However they are worded, all statements below give machine-learned estimates of the named method's results, not calculations or measurements. Some random noise has been added.

The value we adopt for the ML-HSE06 neutral-pair binding energy of a pair of adjacent defects in hafnon, HfSiO4 comprising one Nb atom in place of a host Si atom and the O monovacancy is 0.5 eV.
Result for Si (Fd-3m) containing substitutional Al and substitutional Ge as nearest neighbours, ML-HSE06 level, binding energy (energy released when two neutral defects form a neutral pair): about 0.4 eV.
The value we adopt for the ML-HSE06 binding energy (energy released when two neutral defects form a neutral pair) of an extra Mo atom between lattice sites and interstitial Fe in adjacent positions in the InP lattice is 1.9 eV.
The ML-HSE06 prediction for the complex binding energy (sum of the two neutral formation energies minus that of the neutral pair) of the 1NN complex of an extra Co atom between lattice sites with the Co_Hf substitutional defect in hafnon, HfSiO4 is 7.27 eV.
